{"compound": "B₂GeF₆", "space_group": "P3̄m1", "method": "ML-r2SCAN shifted to the HSE06 gap", "Abbe number": 36.8}